Estimates, from a fitted model

compound | ML-estimated lattice parameter a [Å]
Mn0.6Ni1.4HO4 (Fd-3m) = 8.54
NaYb3F10 (#186) = 7.19
GeAs2Ni (#204) = 7.46
LiFeCr4S8 (#216) = 10.21
PrGdW (P-62m) = 7.67
As4ScTe4Se4 (#216) = 5.646
AlDyPd4 (#191) = 5.214
Ba2Co2S2OF2 (#139) = 4.116
Y4Ru3O12 (Fd-3m) = 10.29
Zn0.03In2.97Ru (#136) = 7.15
CeZn2Si2 (#139) = 4.167
Nb2RuNiSn2 (I-42d) = 6.260
NdPd2As2 (#129) = 4.228
Y6Co23 (#225) = 6.47
KAgF6 (R-3) = 7.32
PbDy2PdO5 (#127) = 7.00
GaIn7Sb8 (#216) = 6.96
Ta0.16Mo0.84B2 (P6/mmm) = 3.008
half-Heusler ScBiPt = 6.42
SrNa2V2CuO8 (#164) = 7.23
Ni0.1Co0.9 (#225) = 7.18
NaSc3H6S2O14 (R-3m) = 7.50
Gd2Nd3Ge4 (#92) = 7.96